# ML estimates for possibly hypothetical materials (not first-principles results)

Calculations on La4Ti3O12(10-14) on a Rb2SnCl6(110) substrate with ML-r²SCAN+rVV10 with HSE06 band edges yield an E_v(La4Ti3O12) - E_v(Rb2SnCl6) of 1.77 eV.